A fitted model's guesses for materials that may not exist

| compound | symmetry | case | theory | remark | result |
|---|---|---|---|---|---|
| tetragonal RhK(0 0 1) surface | P4/mmm | - | ML-RPBE | - | DFT (RPBE) adsorption energy for O* 0.1 eV |
| triclinic Sn2PtAl8 | P-1 | - | ML-DFT-r2SCAN | - | formation energy per atom -0.1 eV atom⁻¹ |
| tetragonal Li2MgCdAl2P4 | I-4 | antisite P on the Mg sublattice (PMg) | ML-r²SCAN with HSE06 band edges | further charges may be stable | (1-/0) CTL above the VBM 1.7 eV |
| tetragonal Na3ZrCu3P2S9 | P4mm | at a temperature of 300 K | ML-r²SCAN+rVV10 | - | κ_lat without phonon-isotope scattering 0.7 W/m-K |
| amorphous As49Ge5Se46 | - | - | ML-DFT-HSE06 | a learned potential made the glass | estimated E_g (without band tails) 2.1 eV |
| trigonal BaZr2O3(01-12) surface | P-3m1 | - | ML-DFT-r2SCAN | - | work function 2.1 eV |
| monoclinic Mn3Co3Ru2O16 | C2/c | - | ML-DFT-PBEsol | - | estimated energy gap 0.0 eV |
| Sn3OS2 | P4/mmm | - | ML-r²SCAN+rVV10 | - | formation energy per atom -0.6 eV atom⁻¹ |
| amorphous Si0.91La0.09OxNy (N/(N+O) = 0.15) | - | - | ML-DFT-r2SCAN | a learned potential made the glass | form. energy -2.6 eV atom⁻¹ |
| orthorhombic LaPd2Pb | Pmma | - | ML-DFT-r2SCAN | - | Drude plasma energy ħΩ_p 3.8 eV |
| monoclinic GdGa12Cu3 | Pc | - | ML-DFT-PBEsol | - | bulk resistivity at room temperature 31 μΩ·cm |
| monoclinic Li2Cd2GaFeF12 | C2/c | - | ML-DFT-r2SCAN | - | effective mass of electrons 45 m0 |
| tetragonal Nb4V12AsP4C3 | P4mm | - | ML-DFT-r2SCAN | - | bulk modulus B 229 GPa |
| monoclinic Cd2Zr3O8 | C2/m | - | ML-r²SCAN+U and HSE06 | - | high-frequency dielectric constant 3.9 |
| amorphous As43S28Sb19Se10 | - | - | ML-r²SCAN+D3 | a learned potential made the glass | form. energy 0.0 eV atom⁻¹ |
| amorphous Al59Ta27As9Ti5 oxide | - | - | ML-DFT-r2SCAN | a learned potential made the glass | estimated band gap E_g including band-tail states 3.5 eV |